Estimated by a model fitted to DFT

[surrogate r2SCAN] cuprite cuprous oxide, Zr interstitial migration, q = 0: migration barrier = 0.57 eV
[surrogate HSE06] alpha-alumina, aluminum divacancy (V_Al–V_Al) (remark: shallow levels aren't counted): transition level above valence band (-1/-2) = 1.82 eV